Rough figures, taken from calculations and perturbed at random

hexagonal La2O3 [P-3m1], V_O vacancy
functional: approximate HSE06
+2/+1 ionization level above the VBM: 3.54 eV

SiGe [F-43m], interstitially diffusing Hf [+1], ordered zinc-blende, unpaired electrons: 3
functional: approximate r2SCAN
remark: If the spin changes on the way, to 1 unpaired electrons, the barrier in r2SCAN could be as low as 1.88 eV; If the spin changes on the way, to 1 unpaired electrons, the barrier in HSE06 could be as low as 1.95 eV
migration energy (in all three dimensions): 1.77 eV

monoclinic HfO2, V_O vacancy beside tin replacing a hafnium atom
functional: approximate HSE06
stabilization energy of the pair in Sn_Hf(0) + v_O(0) → Sn_Hf–v_O(0): 2.06 eV

4H-SiC, P_C-C_i pair
functional: approximate HSE06
remark: P_C–C_i(0) is lower with its parts further apart
thermodynamic +1/0 level above the valence band: 2.16 eV

fcc Au, Ga_Au-V_Au pair
functional: approximate r2SCAN
migration energy (in all three dimensions): 0.48 eV

C-type Y2O3, Al on Y's site next to N on O's site
functional: approximate HSE06
+2/0 charge-state transition energy above the VBM: 2.61 eV

zircon (ZrSiO4), nearest-neighbor pair of a H atom at an interstitial site and a vacant O site
functional: approximate HSE06
E_C − ε(-2/-3): 0.38 eV

hafnon, HfSiO4, Pd_int in the +2 charge state
functional: approximate HSE06
migration enthalpy (along [0 0 1]): 0.87 eV

β-Ga2O3 [C2/m], Ca on Ga's site next to Si on Ga's site
functional: approximate HSE06
energy lowering upon pairing, Ca_Ga(0) + Si_Ga(+1) → Ca_Ga–Si_Ga(+1): 0.3 eV

cubic Sc2O3, Si on Sc's site next to a vacancy of Sc
functional: approximate HSE06
binding energy of the pair in charge state -2: 1.36 eV

garnet Y3Al5O12, interstitial W atoms in the +2 charge state, unpaired electrons: 2
functional: approximate HSE06
hopping barrier for long-range diffusion (in all three dimensions): 1.03 eV

periclase (MgO), N at an O site beside N at an O site
functional: approximate HSE06
energy of the +2/-1 transition above the valence band top: 2.78 eV

alpha-quartz SiO2, Sn at a Si site paired with a V_Si vacancy
functional: approximate HSE06
remark: Sn_Si–v_Si(-2) can rearrange into a lower defect; Sn_Si–v_Si(-2) may not be converged; Sn_Si–v_Si can rearrange into a lower defect; the host may rearrange around v_Si(-2)
pair binding energy (Sn_Si(0) + v_Si(-2) → Sn_Si–v_Si(-2)): 2.11 eV

bulk 2H-MoS2, N_S substitutional defect and one F atom in place of a host S atom on neighbouring sites
functional: approximate HSE06
binding energy (positive if they attract) (F_S(0) + N_S(-1) → F_S–N_S(-1)): 0.63 eV

GaN [P63mc], Ge_Ga with a neighbouring V_Ga in the -2 charge state, wurtzite
functional: approximate r2SCAN
diffusion barrier (within the (0 0 1) plane): 2.58 eV

hexagonal BN, C on B's site next to interstitial H
functional: approximate HSE06
binding energy associated with C_B(+1) + H_i(+1) → C_B–H_i(+2): -1.05 eV

monoclinic ZrO2, Ca at a Zr site paired with a H_i interstitial
functional: approximate HSE06
reaction energy gain for Ca_Zr(-2) + H_i(-1) → Ca_Zr–H_i(-3): 0.07 eV

θ-Al2O3, F-on-O substitution adjacent to a single Al vacancy
functional: approximate HSE06
energy released by the reaction F_O(+1) + v_Al(-2) → F_O–v_Al(-1): 2.3 eV

Hf0.5Zr0.5O2 in hafnia's polar orthorhombic form, with Hf and Zr in alternate (001) planes, nearest-neighbour pair of an extra O atom between lattice sites and a single Si atom replacing Hf
functional: approximate HSE06
pair binding energy (Si_Hf(0) + O_i(-2) → Si_Hf–O_i(-2)): 0.78 eV

diamond, first-neighbour pair formed by a single S atom replacing C and Si on the C sublattice
functional: approximate HSE06
equilibrium binding energy at the conduction band's bottom: 0.23 eV

crystalline InGaZnO4, with Ga and Zn ordered in rows, first-neighbour pair formed by a single In vacancy and Hf substituting for In
functional: approximate HSE06
remark: Hf_In–v_In can rearrange into a lower defect
association energy for Hf_In(+1) + v_In(-3) → Hf_In–v_In(-2): 1.58 eV

In2O3 [Ia-3], +3 state of Sb_int, bixbyite
functional: approximate r2SCAN
remark: In r2SCAN a form with the displaced host atom further from the guest, or the host further rearranged, lies up to 0.4 eV below the lowest compact form
hopping barrier for long-range diffusion (in all three dimensions): 1.01 eV

bulk 2H-WS2, N_i with charge 0, unpaired electrons: 1
functional: approximate r2SCAN
energy barrier for diffusion (excluding formation) (within the (0 0 1) plane): 3.06 eV

zinc-blende CdTe [F-43m], Ag_Cd substitution paired with an As_Te substitution
functional: approximate HSE06
remark: the host may rearrange around Ag_Cd–As_Te(0); the host may rearrange around As_Te(+1)
fixed-charge binding energy for Ag_Cd(-1) + As_Te(+1) → Ag_Cd–As_Te(0): 0.77 eV

diamond cubic Si, Pt-on-Si substitution next to substitutional B on the Si site
functional: approximate HSE06
binding energy for all-neutral constituents: 1.09 eV

zinc-blende ZnSe, single In atom replacing Zn next to a single Al atom replacing Zn
functional: approximate HSE06
binding energy of the 0 complex: 0.33 eV

bulk 2H-WSe2, complex of a N atom occupying a Se site and substitutional O on the Se sublattice
functional: approximate HSE06
neutral complex dissociation energy: -0.03 eV

GaSb [F-43m], F migration by the interstitial mechanism, zinc-blende, charge -1
functional: approximate HSE06
energy barrier for diffusion (excluding formation) (in all three dimensions): 1.15 eV

ZnO [P63mc], migration of interstitial arsenic, wurtzite, charge +3
functional: approximate r2SCAN
remark: In r2SCAN a form with the displaced host atom further from the guest, or the host further rearranged, lies up to 0.4 eV below the lowest compact form
migration barrier (within the (0 0 1) plane): 0.93 eV